According to ML-r2SCAN+rVV10 with HSE06 band edges, a nickel(001)/yttrium orthoaluminate (001) stack has a φBn of 3.47 eV.
At the ML-r2SCAN+rVV10 with HSE06 band edges level, a strontium(111)/sodium tantalate (001) stack shows a φBn of -0.13 eV.
At the ML-r2SCAN+rVV10 with HSE06 band edges level, a gold(111)/thorium dioxide (111) stack shows a φBn of 3.35 eV.
At the ML-r2SCAN+rVV10 with HSE06 band edges level, a molybdenum(110)/lithium oxide (110) stack shows a φBn of 2.91 eV.
According to ML-r2SCAN+rVV10 with HSE06 band edges, a palladium(111)/strontium stannate (001) stack has a φBn of 0.79 eV.
According to ML-r2SCAN+rVV10 with HSE06 band edges, a CuAu(101)/calcium oxide (001) stack has a φBn of 3.16 eV.
According to ML-r2SCAN+rVV10 with HSE06 band edges, a CuAu(101)/La-terminated lanthanum oxyorthosilicate (010) stack has a φBn of 2.86 eV.
At the ML-r2SCAN+rVV10 with HSE06 band edges level, a calcium(111)/yttrium fluoride (001) stack shows a φBn of 2.34 eV.
According to ML-r2SCAN+rVV10 with HSE06 band edges, W(110) on NaTaO3(001) (orthorhombic perovskite structure) has a φBn of 0.18 eV.
According to ML-r2SCAN+rVV10 with HSE06 band edges, a gallium(010)/beryllium aluminate (101) stack has a φBn of 4.23 eV.
At the ML-r2SCAN+rVV10 with HSE06 band edges level, an iridium(111)/beryllium oxide (10−10) stack shows a φBn of 5.95 eV.
At the ML-r2SCAN+rVV10 with HSE06 band edges level, Pd(111) on HfGeO4(001) (scheelite structure) shows a φBn of 2.34 eV.
According to ML-r2SCAN+rVV10 with HSE06 band edges, an indium(101)/lithium niobate (11−20) stack has a φBn of 0.58 eV.
According to ML-r2SCAN+rVV10 with HSE06 band edges, a lead(111)/corundum-type indium oxide (11−20) stack has a φBn of -0.61 eV.
According to ML-r2SCAN+rVV10 with HSE06 band edges, Os(0001) on Y2SiO5(001) (X2 oxyorthosilicate structure) has a φBn of 3.58 eV.
At the ML-r2SCAN+rVV10 with HSE06 band edges level, a scandium(0001)/disilicon dinitride oxide (010) stack shows a φBn of 3.13 eV.